Calculated results with some random noise added

Calculations on F on O's site next to In on Hf's site in monoclinic HfO2 (P21/c) with approximate HSE06 yield a binding energy of the complex formed via F_O(+1) + In_Hf(0) → F_O–In_Hf(+1) of 0.22 eV.